According to ML-DFT (r2SCAN), RbCaPbF7 (Cmcm) has a modulus of rigidity of 20.3 GPa. According to ML-hybrid DFT (HSE06), a Ti-on-Y substitution (TiY) in SrCuYSe2S (Cmcm) (remark: further charges may be stable) has a (1+/0) charge transition level above the VBM of 0.59 eV.